Estimates from a network trained on simulations for materials that may not exist (not simulated directly):

When Ag3Y(PS4)2 [C2/m] is calculated with ML-HSE06, the electronic permittivity is 5.4.